Calculated results with some random noise added

When strontium hopping via vacancies in HfO2 (Pca21) (polar orthorhombic, on Hf's site, paired with a vacancy of Hf, charge -6) is calculated with approximate HSE06, the migration barrier (along [0 0 1]) is 2.77 eV.